triclinic La6Ag5Sn (space group P1), (10-1) surface | ML-RPBE | CO adsorption energy using the revised PBE functional of Hammer, Hansen and Nørskov -1.70 eV
orthorhombic CaMgPtIn (space group Cmc2_1), (112) surface | ML-RPBE | CO adsorption energy using the revised PBE functional of Hammer, Hansen and Nørskov -0.92 eV
monoclinic Y2Sc2ZrBaO (space group C2/m), (100) surface | ML-RPBE | NH2 adsorption energy using the revised PBE functional of Hammer, Hansen and Nørskov -1.35 eV
orthorhombic ordered MnCoNiSn0.5Ge0.5 (space group Pmmm), (010) surface | an ML model of the study of adsorption in HSE06+D4 (starting from r²SCAN's structures) | H adsorption energy (HSE06+D4) -0.88 eV
TaMnGaC (space group P-3m1), (01-11) surface | ML-RPBE | DFT-RPBE adsorption energy E_ads of H -0.40 eV
rhombohedral Al15Zn5Ir8 (space group R32), (01-12) surface | ML-DFT-r2SCAN | adsorption energy E_ads of F at the r2SCAN level -1.99 eV
NiPt3 (space group I4/mmm), (001) surface | ML-RPBE | DFT-RPBE adsorption energy E_ads of Cl -0.60 eV
hexagonal Ti6AlSb2 (space group P-62m), (10-10) surface | ML-RPBE | DFT-RPBE adsorption energy E_ads of N -2.86 eV
GaNi3 (space group Pm-3m), (111) surface | ML-DFT-r2SCAN | adsorption energy E_ads of F at the r2SCAN level -0.46 eV
orthorhombic Sc5S2 (space group Cmcm), (001) surface | ML-RPBE | DFT-RPBE adsorption energy E_ads of N -3.30 eV
ScGaO3 (space group Pcca), (012) surface | ML-DFT-r2SCAN | adsorption energy E_ads of F at the r2SCAN level 0.62 eV
monoclinic VRh4 (space group C2/m), (100) surface | ML-DFT-r2SCAN | adsorption energy E_ads of S at the r2SCAN level -2.87 eV